Values estimated by a neural network for known or invented materials (not first-principles results).

BiCu2 [Cmcm]
functional: ML-r²SCAN
interband ε2 (5 eV): 6.94

PdPt5Se12 [C2/m]
functional: ML-r²SCAN+rVV10
universal anisotropy index: 5.2

Sr₅Gd₂O₈ [I4/mmm, #139]
functional: ML-r²SCAN
electron polaron binding: 170 meV

Fm-3m KCl(100) on P212121 BaGeO3(001)
functional: ML-r²SCAN+rVV10 with HSE06 band edges
conduction offset (film less substrate): 0.77 eV